Within ML-hybrid DFT (HSE06), Cu3NiF8 in I-43m is found to have an estimated Eg of 4.4 eV. FrSbCl4 in Amm2 was studied in ML-hybrid DFT (HSE06), where its estimated Eg equals 3.6 eV. Tl3NaPb2Sb2 in P-42c was studied in ML-hybrid DFT (HSE06), where its estimated Eg equals 0.0 eV. Within ML-DD-r2SCANH with spin-orbit coupling, RhGaS in P213 is found to have an estimated Eg of 0.7 eV. Dy3GaSe2 in I4mm was studied in ML-hybrid DFT (HSE06) (remark: 4f levels left out), where its estimated Eg equals 0.0 eV. Dy5YP6 in C2/m was studied in ML-hybrid DFT (HSE06) (remark: 4f levels left out), where its estimated Eg equals 0.0 eV. CsLu2CuTeSe3 in Imm2 was studied in ML-hybrid DFT (HSE06), where its estimated Eg equals 1.7 eV. Within ML-HSE06+D3, Pd8SnS15O40 in P1 is found to have an estimated Eg of 2.3 eV. Bi3NbO5Cl4 in P2_1/m was studied in ML-hybrid DFT (HSE06), where its estimated Eg equals 3.1 eV. RbGeIO6 in Pnma was studied in ML-hybrid DFT (HSE06), where its estimated Eg equals 4.0 eV. Within ML-hybrid DFT (HSE06), Mn2SrSnS4 in Imma is found to have an estimated Eg of 1.9 eV. Within ML-hybrid DFT (HSE06), GdAl15O24 in P1 is found to have an estimated Eg of 6.4 eV.